{"compound": "Co₂ZnO₃F₂(131)", "space_group": "Cccm, orthorhombic", "method": "ML-r²SCAN+U", "γ_surf [J m⁻²]": 1.01}
{"compound": "LiBeN", "space_group": "P2₁/c, monoclinic", "system": "S_N", "method": "ML-r²SCAN with HSE06 band edges", "remark": "further charges may be stable", "trap level E_t − E_v (0/-1) [eV]": 3.68}
{"compound": "NaGe3AsP2", "space_group": "Pmc21", "method": "ML-hybrid DFT (HSE06)", "predicted electronic band gap [eV]": 1.64}
{"compound": "Cu₁₅Si₄(100)/BeO(101̄0) junction", "method": "ML-r²SCAN+rVV10", "remark": "this method failed a lab check", "interfacial work of separation [J m⁻²]": 0.83}
{"compound": "Hf₃TiN₄", "space_group": "Pmm2, orthorhombic", "system": "V_N⁰, N-rich", "method": "ML-DFT (r2SCAN)", "defect formation energy [eV]": 3.47}
{"compound": "Cd₀.₅Zn₀.₅Se/In₀.₅₆₂₅Ga₀.₄₃₇₅As₀.₀₆₂₅P₀.₉₃₇₅ heterojunction, coherently strained to (001)-oriented In₀.₈₇₅Al₀.₁₂₅P", "method": "ML-HSE06+SOC", "remark": "this method failed a lab check", "valence-band offset (first layer minus the second layer) [eV]": -0.48}
{"compound": "Zn2CdIn8Ge2S11", "space_group": "Cm", "system": "K on Zn's site", "method": "an ML model of the study of a defect (r²SCAN+rVV10, against HSE06's band edges)", "remark": "further charges may be stable", "formation energy of the defect with the Fermi level at mid-gap, under growth conditions that favour it [eV]": 1.72}
{"compound": "Na4Si2BiSb", "space_group": "Amm2", "method": "ML-r²SCAN+rVV10", "formation energy per atom [eV atom⁻¹]": -0.25}